{"compound": "monoclinic AgSbS", "space_group": "C2/m", "method": "ML-r2SCAN+rVV10", "T_vis of a 10 nm film [%]": 40}
{"compound": "rhombohedral Y4In2AgZn", "space_group": "R-3m", "method": "ML-r2SCAN", "vF,rms [×10⁵ m/s]": 3.5}
{"compound": "triclinic PbMoF6", "space_group": "P-1", "method": "ML-r2SCAN+U", "energy offset ΔE to the next same-spin valence band [eV]": 0.14}
{"compound": "Tb4CO3", "space_group": "P2/c", "method": "ML-r2SCAN", "imaginary part of the interband dielectric function at 0.75 eV": 8}
{"compound": "NiNbSbO6", "space_group": "P42nm", "method": "ML-r2SCAN+U", "d ln μ/d ln V of the magnetic moment μ": 0.0}
{"compound": "tetragonal Ni3PdZn4", "space_group": "I4/mmm", "method": "ML-r2SCAN", "spin polarization ratio at the Fermi energy (absolute value) [%]": 4}
{"compound": "tetragonal RaCaF4", "space_group": "P4/mmm", "system": "at T = 300 K", "method": "ML-r2SCAN", "κL [W/mK]": 2.7}
{"compound": "orthorhombic SrIrGa2Al", "space_group": "Imm2", "method": "ML-r2SCAN", "remark": "probably metallic, and in good metals electrons carry most of the heat", "amorphous limit of the lattice thermal conductivity [W/mK]": 0.66}